# Properties predicted by machine learning for real and hypothetical materials (not simulated directly)

Zr₂Si on a ZnO(000-1) substrate; ML-r2SCAN with HSE06 band edges (remark: this method failed a lab check); electron injection barrier: 0.13 eV
Zr₅Pb₃ on a Si(110) substrate, with Zn segregated at the interface; ML-r2SCAN with HSE06 band edges (remark: this method failed a lab check); electron injection barrier: 0.35 eV
Au₂Pb on a 3C-SiC(110) substrate; ML-r2SCAN with HSE06 band edges (remark: this method failed a lab check); electron injection barrier: 0.52 eV
PdZn on a 6H-SiC(000-1) substrate; ML-r2SCAN with HSE06 band edges (remark: this method failed a lab check); electron injection barrier: 1.08 eV
Nb₃Rh on a ZnO(0001) substrate; ML-r2SCAN with HSE06 band edges (remark: this method failed a lab check); electron injection barrier: -0.66 eV
VSb₂ on a Ge(001) substrate; ML-r2SCAN with HSE06 band edges (remark: this method failed a lab check); electron injection barrier: 0.64 eV
BeCu on 4H-SiC(0001); ML-r2SCAN with HSE06 band edges (remark: this method failed a lab check); electron injection barrier: 1.38 eV
Rh₂P on an AlP(001) substrate; ML-r2SCAN with HSE06 band edges (remark: this method failed a lab check); electron injection barrier: 0.72 eV
ScSn₂ on a ZnTe(001) substrate; ML-r2SCAN with HSE06 band edges (remark: this method failed a lab check); electron injection barrier: 0.77 eV
NbB₂ on a ZnS(110) substrate; ML-r2SCAN with HSE06 band edges (remark: this method failed a lab check); electron injection barrier: 1.36 eV
NbC on InP(001); ML-r2SCAN with HSE06 band edges (remark: this method failed a lab check); electron injection barrier: 0.20 eV
Ta₂Co on a ZnSe(001) substrate; ML-r2SCAN with HSE06 band edges (remark: this method failed a lab check); electron injection barrier: 1.36 eV
CoAl on a Si(110) substrate, with Zr segregated at the interface; ML-r2SCAN with HSE06 band edges (remark: this method failed a lab check); electron injection barrier: 0.39 eV
TiGe₂ on an AlGaN₂(000-1) substrate; ML-r2SCAN with HSE06 band edges (remark: this method failed a lab check); electron injection barrier: 1.71 eV
ErAs on an α-Ga₂O₃(0001) substrate; ML-r2SCAN with HSE06 band edges (remark: this method failed a lab check; 4f levels left out); electron injection barrier: 0.47 eV
Ru₂B₃ on a GaSb(001) substrate; ML-r2SCAN with HSE06 band edges (remark: this method failed a lab check); electron injection barrier: 0.32 eV